Surrogate-model predictions

Formula, Symmetry, Case, Method, Remark, Result
α-Al2O3, R-3c, C on O's site next to Li on Al's site, ML-predicted HSE06, shallow levels aren't counted, transition level above valence band (-2/-3) 5.17 eV
4H-SiC, -, Mg substituting for Si next to a Si interstitial, ML-estimated HSE06, shallow levels aren't counted, transition level above valence band (+2/0) 0.66 eV
rhombohedral LaAlO3, R-3c, Mn on La's site next to Mo on La's site, ML-predicted HSE06, shallow levels aren't counted, -1/-2 ionization level above the VBM 4.62 eV
wurtzite AlN, P63mc, 1NN complex of a single As atom replacing N with Cl on the N sublattice, ML-estimated HSE06, shallow levels aren't counted, position of the +3/+2 level above the VBM 0.48 eV
monoclinic HfO2, P21/c, complex of a Li_Hf substitution and an O_i interstitial, estimated HSE06, shallow levels aren't counted, (0/-1) level measured from the valence band maximum 1.32 eV